These calculated values have been blurred a little, so none is exact.

Using approximate HSE06, we find that the segregation energy relative to bulk silicon for In_Ge or In_Si at the Ge/Si(111) interface (1.95·10¹⁴ at./cm²) is -0.45 eV.
The per-defect segregation energy that approximate r²SCAN (VASP, cutoff ev: 450, mesh ang: 32) assigns to a Σ27(115) cobalt grain boundary with silicon replacing the host atom at the crowded site is about -0.15 eV.
For vacancy-mediated Ca diffusion on the Zn sublattice in zincblende ZnS (#216, doubly negative) (remark: The r2SCAN search in 216 sites also met a path whose top is at only about 1.3 eV), approximate HSE06 gives the 3D migration barrier as 1.52 eV.
The conduction band step from GaP to HgCdTe2 obtained with approximate r²SCAN+rVV10 with HSE06 band edges for tetragonal HgCdTe2(100) [zincblende (110)] grown on cubic GaP(110) is -1.7 eV.
Turning to Ar_i migration in zincblende ZnTe (#216, net charge 0), the approximate r2SCAN 3D migration barrier amounts to about 0.93 eV.
Question: For Si0.5Ge0.5 on (110) Si with P substitution for either Ge or Si at the interface (1.19·10¹⁴ at./cm²) (remark: the alloy is an ordered stand-in), what is the energy for Ge-site substitution in the Si0.5Ge0.5 interior with respect to the main interfacial site in approximate HSE06? Answer: about 0.0 eV.
The minimum computed energy of the pair at 3.45 Å relative to the pair at its shortest separation (total charge +3) that approximate r2SCAN assigns to Sb on Ge's site next to a vacancy of O in rutile GeO2 (P42/mnm) is about -0.83 eV.
With approximate HSE06, the metastable acceptor ionization energy (0/-) for a Be-for-Si substitution next to a B-for-C substitution (BeSi–BC) in 4H-SiC (#186) (remark: B_C–Be_Si can rearrange into a lower defect) is 0.4 eV.
The minimum computed energy of the pair at 4.4 Å relative to the pair at its shortest separation (total charge +2) obtained with approximate r2SCAN for a Ti-for-Si substitution next to a S-for-C substitution (TiSi–SC) in 4H-SiC (#186) is 0.99 eV.
The approximate r2SCAN data give the (1 0 0) in-plane migration barrier (upper bound) for Hf_i migration in θ-Al2O3 (#12, net charge +4) (remark: The lowest form distorts the whole of the smaller supercell, so paths through it had only the larger one's lighter search; In r2SCAN a form with the displaced host atom further from the guest, or the host further rearranged, lies up to 0.3 eV below the lowest compact form) as 3.40 eV.
In approximate r²SCAN (VASP, relaxed), the change in n-type Schottky barrier height associated with Sb for Si in plane 3 (site 4, with 1 Ti and 4 Si as neighbours) at a contact of amorphous Ti0.50Si0.50 on Si, sample 1 is about 0.27 eV.
For the H interstitial next to a Hf-for-Al substitution (H_i–Hf_Al) in alpha-Al2O3 (#167), approximate HSE06 gives the binding energy (positive means attraction) for neutral pair from neutral constituents as 4.30 eV.
The approximate HSE06 (2+/+) thermodynamic transition level above the valence band edge for Cl on C's site next to a vacancy of C in 4H-SiC (P63mc) (remark: Cl_C–v_C(+1) has rearranged away from the named sites) is 1.38 eV.
